Estimates, from a fitted model

Columns: ML-estimated band gap [eV]; ML-estimated average atomic volume [Å³]; ML-estimated bulk modulus B [gigapascals]
CaPbO3 2.32 13.69 130
Mn3As3PbO12 2.67 13.34 84
cesium strontium chloride (space group Pm-3m, no. 221) 7.87 34.7 22.9
Al1.5RuGa0.5 0.35 13.91 178
MgGaSnH 0.65 19.39 43.5
Ba0.75Sr0.25Mn2Sb2 0.37 28.2 37.0
O8SiTe3 4.35 13.82 43.9
Cs2HfBr6 4.20 35.5 12.6